Estimates only: a machine-learned model predicted what each named method would give, and no value below is a calculation or measurement. Some random noise has been added.

Estimated hybrid DFT (HSE06) puts the binding energy (drop in energy from two distant neutral defects to one neutral pair) for an extra Ti atom on the monolayer as a nearest neighbour of an adsorbed vanadium atom in 1L WS2 at 3.7 eV.
Estimated DFT (r2SCAN) interface segregation energy (referenced to the dopant inside the semiconductor, negative if the best interface site attracts it) for the BaSi (relaxed from COD 2311051)/Si(100) interface with the N_Si substitutional defect (remark: an idealized interface): -2.17 eV.
The estimated hybrid DFT (HSE06) result for the pair binding energy for neutral defects (energy released on pairing) of Au on Ge's site next to interstitial Ta in alpha-quartz GeO2 (P3121) is 6.8 eV.
Going by estimated hybrid DFT (HSE06), the binding energy (positive if they attract) (between neutral defects) for interstitial Li next to interstitial Zr in diamond cubic Si (Fd-3m) should be 0.72 eV.
Within estimated hybrid DFT (HSE06), the E$_{bind}$ (neutral defects, positive = bound) for C on O's site next to interstitial Zr in wurtzite ZnO (P63mc) comes to about 4.09 eV.
Turning to Al on Ga's site next to P on Ga's site in zinc-blende GaSb (F-43m), the estimated hybrid DFT (HSE06) binding energy E_b (energy cost of separating the pair) for neutral pair from neutral constituents amounts to about 0.4 eV.
Result for a Pd–Sr defect pair (Pd_Si–Sr_Si) in diamond cubic elemental silicon, estimated hybrid DFT (HSE06) level, binding energy Eb (positive if bound) for neutral defects: 1.9 eV.
Result for the complex formed by Si at the O position and interstitial Mn (Si$_{\mathrm{O}}$–Mn$_{\mathrm{i}}$) in monoclinic HfO$_2$, estimated hybrid DFT (HSE06) level, binding energy E$_b$ (neutral pair from neutral constituents, isolated defects minus complex): about 3.3 eV.
Note on the Ta_i defect held at a complex of one vacancy and one Bi on adjoining lattice sites in diamond-cubic Ge (Fd-3m): trap binding energy (last interstitial only, all species neutral, positive if trapped) with estimated hybrid DFT (HSE06) is 2.9 eV.
[estimated DFT (r2SCAN)] The energy of segregation (dopant at the optimal interface site minus dopant in the semiconductor) for V3Si on SiGe(100) with N on a host lattice site at the interface (remark: an idealized interface) is -3.3 eV.
Within estimated DFT (r2SCAN), the work of separation (relaxed, with the impurity staying on whichever surface gives the lower energy) for Au(111) on B-terminated TiB2(0001) with S at 10.8 atoms per nm² between them (remark: not checked against measurements) comes to 0.2 J/m^2.
